Crystal	Space group	System	Theory	Remark	Result
TiTeSe	P3m1, #156	-	ML-r²SCAN+rVV10, from the Fermi surface	-	mean plasma frequency 1.9 eV
KU3Tl2Ru3S9	Cmcm, #63	-	ML-HSE06	-	predicted band gap E_g 0.3 eV
Na2Cu2GeTe4	Fmm2	neutral Cu vacancy, Cu-rich	ML-r²SCAN+rVV10	-	defect formation energy 0.1 eV
Ca7PtV16O48	P-1, #2	(001) surface	ML-r²SCAN	-	E_surf 0.6 J/m²
NaTl3F6	Fm-3m	-	ML-r²SCAN	-	formation energy from the elements -2.2 eV per atom
amorphous SiO2/HfO2 with an oxide layer of 75% Pb and 25% Ge	-	-	ML-r²SCAN	a learned potential made the glass; this method failed a lab check; the HfO2 is largely crystalline	V_th shift -0.79 V
SnO3	Pm-3m	-	ML-r²SCAN	-	m_h 1.9 m_e
glassy yttrium zirconium titanium oxide (Zr/(Y+Zr+Ti) = 0.4, Ti/(Y+Zr+Ti) = 0.15)	-	-	ML-r²SCAN	a learned potential made the glass	static relative permittivity 22
SrHf0.5Ti0.5O3/PbSn0.5Ti0.5O3 heterojunction, pseudomorphic on SmScO3(001)	-	-	an ML model of a dielectric-dependent hybrid+SOC	this method failed a lab check	conduction-band offset (PbSn0.5Ti0.5O3 minus SrHf0.5Ti0.5O3) -0.6 eV
Sn (101)/single-layer SnSe junction	-	-	ML-r²SCAN+rVV10 with HSE06 band edges	this method failed a lab check	electron barrier height 0.7 eV
Al0.3125Ga0.6875As0.625Sb0.375/In0.375Al0.625As0.75P0.25 heterojunction, pseudomorphic on AlAs0.25Sb0.75(001)	-	-	ML-HSE06+SOC	this method failed a lab check	conduction-band offset (In0.375Al0.625As0.75P0.25 minus Al0.3125Ga0.6875As0.625Sb0.375) 0.2 eV
K5CuH3OsF8	R-3, #148	-	ML-r²SCAN and HSE06	-	ε_inf 2.2
glassy phosphorus silicon oxide (Si/(P+Si) = 0.4)	-	-	ML-r²SCAN+rVV10	a learned potential made the glass	Young's modulus E 56 GPa
Cd4Te3Se	Pmm2	N on Se's site	an ML model of the study of a defect (r²SCAN+rVV10, against HSE06's band edges)	further charges may be stable	defect formation energy (DFE) with E_F at the center of the band gap, under defect-favoring growth conditions 2.7 eV
NaMo2Sb	Im-3, #204	-	ML-r²SCAN+rVV10	-	predicted band gap E_g 0.0 eV
Al0.5Ga0.5As0.5P0.5/InAs heterojunction, pseudomorphic on In0.275Al0.725As(110)	-	-	ML-HSE06+SOC	this method failed a lab check	valence-band offset (Al0.5Ga0.5As0.5P0.5 minus InAs) -0.6 eV